Surrogate-model predictions

| crystal | theory | remark | result |
|---|---|---|---|
| SrHg(111) (Pm-3m)/Si(110) (Fd-3m) interface | estimated r2SCAN+rVV10 | this method failed a lab check: work of separation | work per unit area to separate the interface into two free surfaces 1.84 J m-2 |
| TaMoN(001) (P4/nmm)/Sb2Te(0001) (P-3m1) interface | estimated r2SCAN+rVV10 | - | work per unit area to separate the interface into two free surfaces 0.84 J m-2 |
| ZrB2(10-11) (P6/mmm)/ThTe(111) (Pm-3m) interface | estimated r2SCAN+rVV10 | - | work per unit area to separate the interface into two free surfaces 2.35 J m-2 |
| LaPd3(110) (Pm-3m)/Ru2B3(10-10) (P6_3/mmc) interface | estimated r2SCAN+rVV10 | - | work per unit area to separate the interface into two free surfaces 3.64 J m-2 |
| RuB2(100) (Pmmn)/Li3N(11-20) (P6/mmm) interface | estimated r2SCAN+rVV10 | this method failed a lab check: work of separation | work per unit area to separate the interface into two free surfaces 2.99 J m-2 |
| PtSn(10-10) (P6_3/mmc)/TaN(10-10) (P-6m2) interface | estimated r2SCAN+rVV10 | - | work per unit area to separate the interface into two free surfaces 1.1 J m-2 |
| SiO2(001) (P4_12_12)/SrY2O4(001) (Pnma) interface | estimated r2SCAN+rVV10 | - | work per unit area to separate the interface into two free surfaces 2.34 J m-2 |
| P4/mmm CoPt(101) on P4/mmm FePd(101) | estimated r2SCAN+rVV10 | - | work per unit area to separate the interface into two free surfaces 3.93 J m-2 |
| VB(010) (Cmcm)/RuAs2(101) (Pnnm) interface | estimated r2SCAN+rVV10 | this method failed a lab check: work of separation | work per unit area to separate the interface into two free surfaces 3.91 J m-2 |
| NbB(010) (Cmcm)/Ba2SnO4(001) (I4/mmm) interface | estimated r2SCAN+rVV10 | this method failed a lab check: work of separation | work per unit area to separate the interface into two free surfaces 1.32 J m-2 |
| I4/mcm Ir3Si(001) on P-3m1 Ti2O(01-11) | estimated r2SCAN+rVV10 | - | work per unit area to separate the interface into two free surfaces 5.46 J m-2 |
| Co2Al9(001) (P2_1/c)/ErMg(110) (Pm-3m) interface | estimated r2SCAN+rVV10 | - | work per unit area to separate the interface into two free surfaces 2.72 J m-2 |
| MoO2(100) (P4_2/mnm)/NaF(100) (Fm-3m) interface | estimated r2SCAN+rVV10 | this method failed a lab check: work of separation | work per unit area to separate the interface into two free surfaces 0.25 J m-2 |
| Sr(001) bonded to BaO-terminated cubic perovskite-structured BaTiO3(001) | estimated r2SCAN+rVV10 | this method failed a lab check: a work of adhesion's change between two substrates | reversible work per unit area to separate the interface into two free surfaces 0.42 J m-2 |
| TiAlN2(001) (P4/mmm) [rock salt (100)]/HgF2(110) (Fm-3m) interface | estimated r2SCAN+rVV10 | this method failed a lab check: work of separation | work per unit area to separate the interface into two free surfaces 4.13 J m-2 |
| Ta(110) (Im-3m)/BaBr2(001) (Pnma) interface | estimated r2SCAN+rVV10 | this method failed a lab check: work of separation | work per unit area to separate the interface into two free surfaces 0.69 J m-2 |